At the ML-r2SCAN meta-GGA level, KInSb4 (space group #62) shows a G-modulus of 14.2 GPa.
At the ML-r2SCAN meta-GGA level, KSeF5 (space group #62) shows a G-modulus of 7.8 GPa.